A fitted model's guesses for known or invented materials.

When sodium chlorate (space group P213) is calculated with ML-r2SCAN meta-GGA (remark: without LO-TO splitting), the highest Γ-point phonon frequency is 994 cm-1.
We ran ML-r²SCAN+rVV10 on Br4GaTl (space group P21/c) (remark: without LO-TO splitting) and found that its highest Γ-point phonon frequency is 279 cm-1.
When KPb4(AsO4)3 (space group P63) is calculated with ML-r²SCAN+rVV10 (remark: without LO-TO splitting), the highest Γ-point phonon frequency is 866 cm-1.
When Cd2F5Na (space group Cmcm) is calculated with ML-r2SCAN meta-GGA (remark: without LO-TO splitting), the highest Γ-point phonon frequency is 460 cm-1.
When GdLaO3 (space group P63/mmc) is calculated with ML-r2SCAN meta-GGA (remark: without LO-TO splitting), the highest Γ-point phonon frequency is 601 cm-1.
We ran ML-r2SCAN meta-GGA on N7P4Rb (space group Pnma) (remark: without LO-TO splitting) and found that its highest Γ-point phonon frequency is 1368 cm-1.
We ran ML-r²SCAN+rVV10 on CuInSeZn (space group Cc) (remark: without LO-TO splitting) and found that its highest Γ-point phonon frequency is 220 cm-1.
We ran ML-r2SCAN meta-GGA on LiNdAs4N8 (space group R-3) (remark: without LO-TO splitting) and found that its highest Γ-point phonon frequency is 1042 cm-1.